Surrogate-model predictions for materials that may not exist:

| Compound | Space group | System | Theory | Remark | Result |
|---|---|---|---|---|---|
| Ca3 Mo2 O7 | No. 9 | - | ML-r2SCAN+U | - | average electron effective mass 5.7 mₑ |
| CaSnO3/Ba0.5Pb0.5SnO3 on SrTiO3(001) | - | - | an ML model of a dielectric-dependent hybrid + SOC | this method failed a lab check | hole barrier from CaSnO3 into Ba0.5Pb0.5SnO3 -0.97 eV |
| Mn3Al–ZrO2 interface | - | - | ML-DFT (r2SCAN) | a learned potential made the glass; this method failed a lab check | metal gate effective work function 3.93 eV |
| Am1 Gd1 O6 Ra2 | No. 1 | - | ML-DFT (r2SCAN) | - | predicted VBM–CBM gap 0.98 eV |
| Cu1 Si3 Sr2(131) surface | No. 69 | - | ML-DFT (r2SCAN) | - | vacuum work function 3.35 eV |
| Ag4 Mg3 Sc2 | No. 12 | - | ML-DFT (r2SCAN) | - | ωp 3.85 eV |
| Cu2InAlS4 | I-42m | Sn on In's site | ML-hybrid DFT (HSE06) | further charges may be stable | (0/−1) level relative to the valence band maximum 1.43 eV |
| Ag1 F5 Li1 | No. 82 | - | ML-DFT (r2SCAN) | - | predicted VBM–CBM gap 0.80 eV |
| La2 O9 S3 | No. 62 | - | ML-DFT (r2SCAN) | - | static dielectric constant κ 11.5 |
| α-GaGeTe | - | nitrogen-for-tellurium substitution (NTe) | ML-r2SCAN+rVV10 with HSE06 band edges | further charges may be stable | (0/−1) level relative to the valence band maximum 0.04 eV |
| Fe3Al–HfSiO4 interface | - | - | ML-DFT (r2SCAN) | a learned potential made the glass; this method failed a lab check | metal gate effective work function 4.18 eV |
| YGaO3/LaGaO3 heterojunction (substrate: SrTiO3(001)) | - | - | an ML model of a dielectric-dependent hybrid + SOC | this method failed a lab check | hole barrier from YGaO3 into LaGaO3 -0.05 eV |
| non-crystalline 27.5Ga2O3–44.9SnO2–17.4In2O3–10.1ZrO2 (mol%) | - | - | ML-r2SCAN+rVV10 | a learned potential made the glass | Young modulus 122 GPa |
| Sc deposited on 3C-SiC(001) | - | - | ML-r2SCAN with HSE06 band edges | this method failed a lab check | Schottky barrier height for electrons 0.23 eV |
| In1 O8 Rb1 W2 | No. 36 | - | ML-r2SCAN and r2SCAN+rVV10 | - | static dielectric constant κ 12.5 |
| Ba2 O7 Sn2 Sr1 | No. 139 | - | ML-DFT (r2SCAN) | - | effective mass of holes 2.74 mₑ |
| non-crystalline 66SiO2–20WO3–14ZnO (mol%) | - | - | ML-r2SCAN+rVV10 | a learned potential made the glass | mass density ρm 3.41 g/cc |
| β-In0.25Al0.75GaO3/β-AlGaO3 heterojunction (substrate: β-Al0.5Ga1.5O3(−201)) | - | - | an ML model of a dielectric-dependent hybrid + SOC | this method failed a lab check | hole barrier from β-Al0.75In0.25GaO3 into β-AlGaO3 0.29 eV |
| KLaMo2O8 | P4/nnc | - | ML-DFT (r2SCAN) | - | static dielectric constant κ 9.9 |
| Ba1 Mn1 O6 W1 | No. 149 | - | ML-r2SCANh | without LO-TO splitting | maximum zone-center phonon frequency (no LO-TO splitting) 797 cm^-1 |
| Al1 Mg1 Rh1 V1 | No. 216 | - | ML-DFT (r2SCAN) | - | bulk elastic modulus 134 GPa |
| Ba4OsGe3O12 | I4/mmm | - | ML-r2SCAN+U | - | average electron effective mass 2.15 mₑ |
| Pd1 S2 Tl2(010) surface | No. 36 | - | ML-r2SCAN+rVV10 | - | E_surf 0.35 J/m2 |
| Br2 Ge1 | No. 225 | (Ge_Br + Br_Ge) defect complex, charge: 0 | ML-DFT (r2SCAN) | - | formation energy of a pair of neighbouring anti-site defects 2.24 eV |
| Ag1 B2 Se4 | No. 82 | - | ML-r2SCAN+rVV10 | - | modulus of rigidity (G) 18.6 GPa |
| Tl3CO3 | P63/m | - | ML-DFT (r2SCAN) | - | average electron effective mass 0.49 mₑ |
| Al | I4/mmm | dilute Ru solute | ML-DFT (r2SCAN) | - | solution enthalpy referenced to the pure solute element -1.81 eV |
| CaAg2Ga2 | I4/mmm | - | ML-DFT (r2SCAN) | - | ΔEf -0.30 eV/atom |
| amorphous Si76Sc24 oxynitride with 32% N | - | - | an ML model of a learned potential | - | ρ_mass 2.84 g/cc |
| K4 Nb3 O22 Sb2 Ta3 | No. 2 | - | ML-hybrid DFT (HSE06) | - | high-frequency dielectric constant 3.93 |
| non-crystalline 39SiO2–33TiO2–28MgO (mol%) | - | - | an ML model of a learned potential | - | ρ_mass 3.06 g/cc |
| Fe3 Hf4 Ir1 Mg4 Rh4 | No. 6 | - | ML-DFT (r2SCAN) | - | ωp 2.42 eV |